Crystal  Symmetry  Theory  Remark  Estimated band-gap energy [eV]
Br$_4$HV  P4$_2$/m  ML-HSE06 hybrid DFT  -  1.86
CdCl$_5$MnRb  C2/c  ML-HSE06 hybrid DFT  -  4.54
GaGe$_2$O$_7$Sc  P2$_1$/c  ML-HSE06 hybrid DFT  -  5.20
Ge$_2$In$_{10}$O$_{19}$  Cmc2$_1$  ML-HSE06 hybrid DFT  -  2.41
CeMnO$_6$Sr$_2$  Fm$\bar{3}$m  ML-HSE06 hybrid DFT  -  3.46
Ba4SiBr4  P-1  ML-HSE06 hybrid DFT  -  0.80
Tl2CoF4  I4/mmm  ML-HSE06 hybrid DFT  -  3.90
AgCdCsS$_2$  Cmme  ML-HSE06 hybrid DFT  -  3.07
Ag$_2$F$_6$Zn  P2$_1$/c  ML-HSE06 hybrid DFT  -  2.67
Cs$_5$S$_{12}$Sb$_2$ThY$_3$  C2/c  ML-HSE06 hybrid DFT  -  2.40
CeMgTeO6  P-31c  ML-HSE06 hybrid DFT  -  3.45
Sr5TePo4  P21212  ML-HSE06 hybrid DFT  -  2.19
In$_4$IrLi$_3$  I4/mmm  ML-HSE06 hybrid DFT  -  0.00
Na24Er7DyBr48  Fddd  ML-DD-RSH-CAM  4f levels left out  7.12
BiCo$_2$LiSe$_4$  P2/m  ML-HSE06 hybrid DFT  -  1.02
Na3GaDy2O6  C2/m  ML-HSE06 hybrid DFT  4f levels left out  5.18
CS$_2$  I$\bar{4}$2d  ML-HSE06 with spin-orbit coupling  -  2.56
AlBaCuInO$_5$  P4mm  ML-HSE06 hybrid DFT  -  2.65
CeLi$_8$S$_6$  P6$_3$22  ML-HSE06 hybrid DFT  -  2.43
Be3Cd3Hg2Te8  P1  ML-GW (G₀W₀@r²SCAN)  -  2.06
LiHgPuO5  C2/c  ML-HSE06 hybrid DFT  -  2.62
MoS$_2$Se$_2$W  Pm  ML-HSE06 hybrid DFT  -  1.32
Ca$_4$O$_5$Zn  Cmmm  ML-HSE06 hybrid DFT  -  4.78
B$_2$Ge$_2$O$_7$  C2/m  ML-HSE06 hybrid DFT  -  5.10